# ML estimates

## HfTi2 in No. 63
ML-r²SCAN results
bulk modulus K: 108 GPa

## TiNbMoRh in No. 99
ML-r²SCAN results
bulk modulus K: 210 GPa

## Zr17In2C6N4 in R-3m
ML-r2SCAN+rVV10 results
bulk modulus K: 163 GPa

## In4FeTe3SeS3 in No. 4
ML-r²SCAN results
bulk modulus K: 23.4 GPa

## La2Ti3CO11 in No. 31
ML-r²SCAN results
bulk modulus K: 141 GPa

## TiNb2Au in No. 99
ML-r²SCAN results
bulk modulus K: 163 GPa

## CrPd14Ga in F-43c
ML-r²SCAN results
bulk modulus K: 178 GPa

## Sc3Ti4Nb3Co2Ge3 in No. 111
ML-r²SCAN results
bulk modulus K: 131 GPa